Values estimated by a neural network for real and hypothetical materials (not calculations)

When ZrSc₆Ti₂Zn₃Rh₁₂ (space group I4/mmm, No. 139) is calculated with ML-r²SCAN, the energy of the lowest plasmon mode is 11.9 eV.